Approximate values from a learned model (not first-principles results)

Compound, Space group, Case, Theory, Remark, Result
Ir2AgIn4, R-3m, -, ML-r2SCAN, -, bulk modulus 108 GPa
BaCO3, R3m, -, ML-r2SCAN, -, static relative permittivity 8.3
SbAsO3, P21/c, Ga on Sb's site, ML-HSE06, further charges may be stable, transition level ε(+/0) measured from the VBM 0.82 eV
Fm-3m Na2Se(111) on Immm CsO(011), -, -, ML-r2SCAN+rVV10 with HSE06 band edges, -, valence band lineup (Na2Se measured from CsO) -0.93 eV
Cu5O5(O2)3, C2/m, -, ML-r2SCAN, -, shear modulus G 32.3 GPa
GaAlSbAs, R3m, Zn interstitial, "an ML model of the study of a defect (r2SCAN, against HSE06's band edges)", further charges may be stable, defect formation enthalpy at mid-gap E_F under the growth conditions most favourable to the defect 1.85 eV
Bi2MoO6, P4_2/mnm, at 300 K, ML-r2SCAN, -, lattice contribution to thermal conductivity in the isotopically pure limit 1.80 W/(m K)
Ru, P6_3/mmc, As at infinite dilution, ML-r2SCAN, -, ΔH_sol (elemental solute reference) 0.75 eV
Ta33In8Ga4, I4_1/a, -, ML-r2SCAN, -, predicted bandgap energy 0.00 eV
amorphous Sb98Ti2 oxynitride with 16% N, -, -, ML-r2SCAN, a learned potential made the glass, predicted band gap E_g including band-tail states 2.19 eV
W2OsTe2 (210) surface, Pnnm, -, ML-r2SCAN, -, work function φ 4.44 eV
LaLiSe2, P-42_1m, -, ML-r2SCAN+rVV10, -, effective mass of holes 1.04 m0
GeSe2, I-42d, N on Ge's site, ML-HSE06, further charges may be stable, transition level ε(+/0) measured from the VBM 0.75 eV
BaSn2O3, C2/c, -, "ML-r2SCAN, over all directions", -, effective mass of electrons 0.61 m0
"SrZrO3/SrSnO3 heterojunction, (001) orientation, at the in-plane lattice constant of YScO3", -, -, an ML model of a dielectric-dependent hybrid with spin–orbit coupling, this method failed a lab check, valence band lineup (SrZrO3 measured from SrSnO3) 0.24 eV
Pm-3m ScPt3(111) on F-43m GaP(110), -, -, ML-r2SCAN+rVV10, this method failed a lab check, W_sep 2.52 J/m^2